Learned estimates of DFT results for real and hypothetical materials (not first-principles results)

We ran ML-r²SCAN with HSE06 band edges on the oxygen vacancy in orthorhombic Ca₃Sn₂O₇ in Cmc2₁ (in the growth that favours it most) (remark: further charges may be stable) and found that its formation energy with the Fermi level at midgap is 0.4 eV.
We ran ML-r²SCAN with HSE06 band edges on Mn on Hf's site in Hf3ZrO8 in P1 (in the growth that favours it most) (remark: further charges may be stable) and found that its formation energy with the Fermi level at midgap is 0.8 eV.